These calculated values have been blurred a little, so none is exact.

Approximate r2SCAN+rVV10 with HSE06 band edges predicts the electron barrier from phosphorene into WSTe for a WSTe/phosphorene van der Waals heterostructure to be 0.7 eV.
For a system consisting of Mg(OH)2 on PbFI, the approximate r2SCAN+rVV10 with HSE06 band edges electron barrier from PbFI into Mg(OH)2 is 2.84 eV.
For the electron barrier from PdS2 into MoSSe of a MoSSe/PdS2 van der Waals heterostructure, approximate r2SCAN+rVV10 with HSE06 band edges yields about 0.32 eV.
For a W0.75Mo0.25Se2/PtSe2 van der Waals heterostructure, approximate r2SCAN+rVV10 with HSE06 band edges gives the electron barrier from PtSe2 into Mo0.25W0.75Se2 as about 0.5 eV.
Result for a ZnPS3/InSe van der Waals heterostructure, approximate r2SCAN+rVV10 with HSE06 band edges level, electron barrier from InSe into ZnPS3: about 1.17 eV.
Property: electron barrier from WSSe into WTe2; system: WTe2 on WSSe; approximate r2SCAN+rVV10 with HSE06 band edges value: -0.2 eV.
Next is a MoTe2/ZrSe3 van der Waals heterostructure, where approximate r2SCAN+rVV10 with HSE06 band edges puts the electron barrier from ZrSe3 into MoTe2 at 1.13 eV.
The approximate r2SCAN+rVV10 with HSE06 band edges result for the electron barrier from PtS2 into ZrSe2 of a ZrSe2/PtS2 van der Waals heterostructure is about -0.86 eV.
In the approximate r2SCAN+rVV10 with HSE06 band edges description of a Cu2WS4/MoSi2N4 van der Waals heterostructure, the electron barrier from MoSi2N4 into Cu2WS4 is -0.14 eV.
According to approximate r2SCAN+rVV10 with HSE06 band edges, the electron barrier from In2Se3-tet into HgI2 for HgI2 on In2Se3-tet equals about 0.2 eV.
For reference, the approximate r2SCAN+rVV10 with HSE06 band edges electron barrier from MoSSe into PtTeSe for a PtTeSe/MoSSe van der Waals heterostructure is about -0.56 eV.
In the case of a ZrSe2/In2Se3-tet van der Waals heterostructure, the electron barrier from In2Se3-tet into ZrSe2 from approximate r2SCAN+rVV10 with HSE06 band edges is -0.91 eV.
